Ag3 P1 Se4 (space group #31), F atom occupying a Se lattice site | ML-DD-RSH-CAM (remark: further charges may be stable) | E_CBM - E(0/+) 0.3 eV
Be2 Cd1 Se3 (space group #43), In atom occupying a Cd lattice site | ML-DFT-HSE06 (remark: further charges may be stable) | E_CBM - E(0/+) 0.8 eV
SnSeS (space group P3m1), Sb on Sn's site | ML-DD-RSH-CAM (remark: further charges may be stable) | E_CBM - E(0/+) 0.6 eV
orthorhombic diruthenium trisilicide, H interstitial defect | ML-DFT-HSE06 (remark: further charges may be stable) | E_CBM - E(0/+) 0.0 eV
Mg3Sb2 (space group P-3m1), Sm on Mg's site | ML-r2SCAN+rVV10 with HSE06 band edges (remark: further charges may be stable; 4f levels left out) | E_CBM - E(0/+) 0.0 eV
beta-magnesium pyrovanadate, Mo atom occupying a vanadium lattice site | ML-DD-RSH-CAM (remark: further charges may be stable) | E_CBM - E(0/+) 1.6 eV
tetragonal arsenic anhydride, Al atom occupying an As lattice site | ML-r2SCAN with HSE06 band edges (remark: further charges may be stable) | E_CBM - E(0/+) 2.8 eV
CdInPSe (space group R3m), Ni on Se's site | ML-DFT-HSE06 (remark: further charges may be stable) | E_CBM - E(0/+) 1.0 eV
Nd2O2(SO4) (space group Cc), interstitial O | ML-r2SCAN with HSE06 band edges (remark: further charges may be stable; 4f levels left out) | E_CBM - E(0/+) 5.5 eV
SrSn2F6 (space group P-1), F vacancy | ML-DFT-HSE06 (remark: further charges may be stable) | E_CBM - E(0/+) 1.3 eV
Hf1 O4 W1 (space group #2), W-on-Hf antisite | ML-DFT-HSE06 (remark: further charges may be stable) | E_CBM - E(0/+) 1.3 eV
SiB3 (triboron silicide) (space group #74), P atom occupying a Si lattice site | ML-DFT-HSE06 (remark: further charges may be stable) | E_CBM - E(0/+) 0.3 eV
Na2Se (disodium selenide) (space group #225), H interstitial defect | ML-DD-RSH-CAM (remark: further charges may be stable) | E_CBM - E(0/+) 1.5 eV
MgSiN2 (magnesium silicon nitride) (space group #122), interstitial N | ML-DFT-HSE06 (remark: further charges may be stable) | E_CBM - E(0/+) 3.2 eV
Hg1 S2 Zn1 (space group #31), Sm atom occupying a Hg lattice site | ML-DFT-HSE06 (remark: further charges may be stable; 4f levels left out) | E_CBM - E(0/+) 0.0 eV
Ba1 Li2 Mg1 O8 V2 (space group #147), N atom occupying an O lattice site | ML-r2SCAN with HSE06 band edges (remark: further charges may be stable) | E_CBM - E(0/+) 3.8 eV